# Output of a DFT surrogate for possibly hypothetical materials

| Compound | Space group | System | Functional | Remark | Result |
|---|---|---|---|---|---|
| CoNiSi | Pnma | (210) surface | ML-RPBE | - | RPBE adsorption energy of N 0.10 eV |
| PaMnO2 | P63/mmc | - | ML-DFT (r2SCAN) | - | formation energy from the elements -2.51 eV/atom |
| In₀.₁₈₇₅Al₀.₃₇₅Ga₀.₄₃₇₅N/GaN (substrate: ZnO(101̄0)) | - | - | ML-HSE06 with spin–orbit coupling | this method failed a lab check | valence band offset (In₀.₁₈₇₅Al₀.₃₇₅Ga₀.₄₃₇₅N relative to GaN) -0.15 eV |
| Li₆Ho(BO₃)₃ | P2₁/c | Be at the Ho position (Be_Ho) | ML-hybrid DFT (HSE06) | further charges may be stable; 4f levels left out | acceptor ionization energy (-1/0) 1.03 eV |
| Ba₂Ag₂PaS₅ | C2/m | - | ML-r2SCAN+rVV10 | - | effective mass of holes 16.7 m₀ |
| SiAsO₄ | I4₁/a | neutral vacant O site (Va_O), under oxygen-rich conditions | ML-DFT (r2SCAN) | - | E_form 2.39 eV |
| amorphous Ga35Te44Se21 | - | - | ML-r2SCAN+D3 | a learned potential made the glass | form. energy -0.31 eV/atom |
| Al₂MoO₆ | R3 | carriers: holes | ML-HSE06 with spin-orbit coupling where it matters, averaged at 300 K, over all directions | - | average hole effective mass (HSE06) 2.12 m₀ |